compound  space group  case  functional  remark  result
LuOBr(100) surface  P4/nmm  from the bulk band edges  ML-HSE  -  ionization potential 6.7 eV
Y4Zr8Al3Zn2Ge3  P3m1  -  ML-r²SCAN  -  predicted energy band gap 0.0 eV
Ca2Mg3Te3S2  Pnma  C_Te  ML-DD-RSH-CAM  further charges may be stable  ε(0/-1) − E_v 1.0 eV
Zn3Ga2FeN5  Cmmm  -  ML-r²SCAN  -  ΔE_f -0.2 eV atom⁻¹
a-Si0.47Te0.28Np0.25  -  -  ML-r²SCAN  a learned potential made the glass  static dielectric constant 18
amorphous silicon tungsten oxynitride (Si0.95W0.05O0.262N1.192)  -  -  ML-r2SCAN+rVV10  a learned potential made the glass  E 226 GPa
ordered Ta0.6Nb0.4Mo7  P-31m  -  ML-r²SCAN  -  ρ(300 K) 7 μΩ cm
BaCaVF7(30-2) surface  P2_1/c  from the bulk band edges  ML-r2SCAN+U  -  ionization potential 5.9 eV
Sn2Zn4(NH2)3F9  Cmc21  -  ML-HSE  -  predicted energy band gap 4.3 eV
CsAgMnBr4  P2_1/m  -  ML-r2SCAN+U+rVV10  -  effective hole mass 2.0 m_0
β-W  -  dilute Ga impurity  ML-r²SCAN  -  solution energy relative to the elemental solute 0.5 eV
Ag2Cu(NO3)4  P-1  -  ML-r²SCAN  -  electron effective mass m* 19 m_0